Estimated by a model fitted to DFT

CuZn (110)–Cu2O (111) (cuprite type) interface by surrogate r2SCAN+rVV10 (remark: this method failed a lab check: a work of adhesion's change between two substrates) → interface separation energy 1.9 J m⁻²
Cmcm YGe3(021) on Fm-3m Pt(110) by surrogate r2SCAN+rVV10 → work of separation per unit area 4.3 J m⁻²
PbSb2O6 (11-20) with a V2GaC (0001) overlayer by surrogate r2SCAN+rVV10 (remark: this method failed a lab check: work of separation) → work of separation per unit area 4.4 J m⁻²
rhombohedral LaAlO3 (01-12) with a Rb2PtC2 (10-10) overlayer by surrogate r2SCAN+rVV10 → work of separation per unit area 1.5 J m⁻²
LaSeF (10-10) with a RbH (100) overlayer by surrogate r2SCAN+rVV10 → work of separation per unit area 0.5 J m⁻²
Ba3P2O8 (0001) with a ScNi2 (111) overlayer by surrogate r2SCAN+rVV10 (remark: this method failed a lab check: work of separation) → work of separation per unit area 1.1 J m⁻²
NiO (100) with an Ag2F (10-10) overlayer by surrogate r2SCAN+rVV10 (remark: this method failed a lab check: work of separation) → work of separation per unit area 1.7 J m⁻²
PdCu3 (100) with a Ti5Al2C3 (0001) overlayer by surrogate r2SCAN+rVV10 → work of separation per unit area 4.6 J m⁻²
Fd-3m ZnGa2O4(111) on C2/m BaBiO3(001) by surrogate r2SCAN+rVV10 → work of separation per unit area 2.3 J m⁻²
Cu3Au (111)–Nb2C (01−12) (anti-CdI2 type) interface by surrogate r2SCAN+rVV10 (remark: this method has passed no lab check, and failed one on pairs that react) → interface separation energy 3.1 J m⁻²
LiI (100) with an InGaAs2 (100) [zincblende (110)] overlayer by surrogate r2SCAN+rVV10 → work of separation per unit area 0.3 J m⁻²
C2/m As2Te3(100) on I-42d AgAlS2(110) by surrogate r2SCAN+rVV10 → work of separation per unit area 0.4 J m⁻²
body-centered cubic W (110) with a NdMg2 (110) overlayer by surrogate r2SCAN+rVV10 → work of separation per unit area 3.1 J m⁻²
Pt3Si (110) with a Nb (100) overlayer by surrogate r2SCAN+rVV10 → work of separation per unit area 4.6 J m⁻²
TiRu (110) with a LaCd (100) overlayer by surrogate r2SCAN+rVV10 → work of separation per unit area 2.8 J m⁻²
Mo(110) on Si-ended RuSi(111) (caesium chloride structure) by surrogate r2SCAN+rVV10 (remark: this method has passed no lab check, and failed one on pairs that react) → interface separation energy 4.3 J m⁻²
Fe (100) with a PaAs2 (001) overlayer by surrogate r2SCAN+rVV10 → work of separation per unit area 3.9 J m⁻²
I4/mmm TiAl3(101) on P42/nmc HfO2(001) by surrogate r2SCAN+rVV10 (remark: this method failed a lab check: work of separation) → work of separation per unit area 2.1 J m⁻²
SrO (100) with a PtGeSe (010) overlayer by surrogate r2SCAN+rVV10 → work of separation per unit area 0.5 J m⁻²
MgF2 (100) with a TiSb2 (110) overlayer by surrogate r2SCAN+rVV10 (remark: this method failed a lab check: work of separation) → work of separation per unit area 0.8 J m⁻²
MgB2 (10-11) with an AuZn (111) overlayer by surrogate r2SCAN+rVV10 → work of separation per unit area 2 J m⁻²
Cs2S (001) with a Sr2TiO4 (001) overlayer by surrogate r2SCAN+rVV10 → work of separation per unit area 0.3 J m⁻²
Fe2B (001) with a HfSi (001) overlayer by surrogate r2SCAN+rVV10 → work of separation per unit area 3.8 J m⁻²
TmOI (001) with a Bi2TeO6 (010) overlayer by surrogate r2SCAN+rVV10 → work of separation per unit area 0.4 J m⁻²
OsP2 (010) with an AgCu2PS4 (110) overlayer by surrogate r2SCAN+rVV10 → work of separation per unit area 0.9 J m⁻²
CoSi (100) with an YB2 (10-11) overlayer by surrogate r2SCAN+rVV10 → work of separation per unit area 2.8 J m⁻²
Fd-3m YNi2(111) on P4/nmm TaMoN(001) by surrogate r2SCAN+rVV10 → work of separation per unit area 2.3 J m⁻²
I-4 Ni3P(110) on Pm-3m HfIr3(100) by surrogate r2SCAN+rVV10 → work of separation per unit area 4.2 J m⁻²
Sr2TiO4 (001) with a VRh3 (110) overlayer by surrogate r2SCAN+rVV10 (remark: this method failed a lab check: work of separation) → work of separation per unit area 1.7 J m⁻²
Cu3Au (111)–Ta-ended Ta2B (001) (CuAl2 type) interface by surrogate r2SCAN+rVV10 (remark: this method has passed no lab check, and failed one on pairs that react) → interface separation energy 4 J m⁻²
ThSe2 (101) with a Zr (10-11) overlayer by surrogate r2SCAN+rVV10 (remark: this method failed a lab check: work of separation) → work of separation per unit area 1.9 J m⁻²
NbB2 (0001) with a Ti3SiC2 (0001) overlayer by surrogate r2SCAN+rVV10 → work of separation per unit area 7.3 J m⁻²